These calculated values have been blurred a little, so none is exact

crystal & symmetry & system & theory & E_b for E_F at the CBM (energy released on pairing) [eV] \\
\hline
ordered Hf₀.₅Zr₀.₅O₂ & Pc, monoclinic & Y–Y defect pair (Y_Hf–Y_Hf), atomically ordered alloy & approximate HSE06 & -0.4 \\